# Estimates from a network trained on simulations for known or invented materials

[ML-r2SCAN+U] CrAg2H2F8 (C2/m): shear modulus μ = 14.6 GPa
[ML-r2SCAN+rVV10] LiB2CuSe4 (P21/c): conduction-band effective mass = 0.77 m_e
[ML-DFT (r2SCAN)] HfW2/AlP(001): interface energy per unit area = 0.74 J/m^2
[ML-r2SCAN+rVV10 with HSE06 band edges] P42/m La2Pd2O5(111) on P63/mmc MoTe2(0001): valence band step from MoTe2 to La2Pd2O5 = -0.67 eV
[ML-DFT (r2SCAN)] Mn2Al2Ti (I4/mmm), (112) surface: E_vac − E_F = 4.28 eV
[ML-r2SCAN+rVV10 with HSE06 band edges] I41/amd Mo2N(001) on I41/amd TiO2(112) (remark: this method failed a lab check): Schottky barrier to the conduction band = 0.24 eV
[ML-HSE06 with spin–orbit coupling] Cd0.25Zn0.75Te/Ga0.875Al0.125Sb heterojunction (substrate: GaSb(110)) (remark: this method failed a lab check): valence band step from Al0.125Ga0.875Sb to Zn0.75Cd0.25Te = -0.67 eV
[ML-DFT (r2SCAN)] TbCsSiS4 (P21): shear modulus μ = 14.0 GPa
[ML-r2SCAN+rVV10] LiRhO2(10-14) with a TiTe2(0001) overlayer (remark: this method failed a lab check): work of interfacial separation = 0.70 J/m^2
[ML-HSEsol] SnIn4S8 (R3m): predicted electronic band gap = 1.25 eV
[ML-HSE06 with spin–orbit coupling] Ga0.5625In0.4375Sb/In0.0625Al0.875Ga0.0625P heterojunction (substrate: GaAs(110)) (remark: this method failed a lab check): valence band step from In0.0625Al0.875Ga0.0625P to In0.4375Ga0.5625Sb = 2.12 eV
[ML-HSE06 with spin–orbit coupling] ZnS/In0.125Ga0.875As0.8125Sb0.1875 on GaAs(001) (remark: this method failed a lab check): valence band step from In0.125Ga0.875As0.8125Sb0.1875 to ZnS = -1.70 eV
[ML-r2SCAN+rVV10 with HSE06 band edges] Sr2ZnN2(001)/triclinic HfZrO4(001) [baddeleyite (001)] interface: valence band step from HfZrO4 to Sr2ZnN2 = 2.98 eV
[ML-hybrid DFT (HSE06)] C7H9FO3 (P212121): predicted electronic band gap = 5.87 eV
[ML-r2SCAN+rVV10 with HSE06 band edges] BiIn2GaS6 (P21/m), Cu on Bi's site, in the growth that favours it most (remark: further charges may be stable): E_form (E_F at midgap) = 0.98 eV
[ML-DFT (r2SCAN)] Zr (Fm-3m), dilute Se impurity: E_sol relative to the pure solute element = -1.24 eV